| Crystal | Symmetry | Theory | Effective hole mass parallel to the ab plane [m_0] |
|---|---|---|---|
| Al2N4PbSr | I-42m | ML-r2SCAN meta-GGA | 1.44 |
| CdNi2O6Sb | R3 | ML-r2SCAN+U | 4.8 |
| CsZnSbBr6 | P312 | ML-r2SCAN+rVV10 | 8.9 |
| AcNaO8S2 | R-3 | ML-r2SCAN meta-GGA | 4.9 |
| Fr3GdNb2O8 | P-3m1 | ML-r2SCAN meta-GGA | 6.9 |
| Ba3NiRu2O9 | P63/mmc | ML-r2SCAN meta-GGA | 5.0 |
| BiFMgO2 | P4mm | ML-r2SCAN meta-GGA | 1.01 |
| KCdBiBr6 | P312 | ML-r2SCAN+rVV10 | 6.5 |
| O12Pa3Tl2U | R-3m | ML-r2SCAN meta-GGA | 6.2 |
| Ba3MgO9Sb2 | P-3m1 | ML-r2SCAN meta-GGA | 2.01 |
| O6Pd2Ti | P4_2/mnm | ML-r2SCAN meta-GGA | 2.37 |
| Cl7SSc3 | P3m1 | ML-r2SCAN+U+rVV10 | 5.3 |
| CaLa2O6Zr | R3 | ML-r2SCAN meta-GGA | 3.5 |
| O12PSbSc2Ti2 | P4_2nm | ML-r2SCAN+U | 1.76 |
| Bi6CrI12Pb | R-3 | ML-r2SCAN+rVV10 | 5.6 |
| Eu2Hg3Mg9MoO20Sn | I-4 | ML-r2SCAN meta-GGA | 10.9 |
| CeZnPN | R-3m | ML-r2SCAN meta-GGA | 0.67 |
| Br4Na10O3 | I4/mmm | ML-r2SCAN meta-GGA | 4.2 |
| Ca8Mg3O28Si8Zn | P-4 | ML-r2SCAN+U | 16.2 |
| GaO6PW | P-31c | ML-r2SCAN meta-GGA | 2.97 |
| Cl6NiV | P-31m | ML-r2SCAN+U+rVV10 | 5.1 |
| Ca3Mn2O6 | I4/mmm | ML-r2SCAN+U | 2.69 |
| KLaTiO4 | P4/nmm | ML-r2SCAN+U | 2.99 |
| BrClF2H2Np2 | R3m | ML-r2SCAN+rVV10 | 21.6 |
| FMgO2Y | P4mm | ML-r2SCAN meta-GGA | 1.36 |
| Ba2ClN | P-42c | ML-r2SCAN+rVV10 | 2.60 |
| BaCd4SrTe6 | P6_3/mmc | ML-r2SCAN+rVV10 | 0.62 |
| AgFLaSb | P4/nmm | ML-r2SCAN meta-GGA | 0.212 |
| Br6KLiTh | P-31c | ML-r2SCAN+rVV10 | 17.4 |
| Ra2HfSe2S2 | I4/mmm | ML-r2SCAN+rVV10 | 1.35 |
| ordered Cd0.5Zn0.5Se | P3m1 | ML-r2SCAN meta-GGA | 0.72 |
| Mg5MnSb4 | P3m1 | ML-r2SCAN+rVV10 | 0.90 |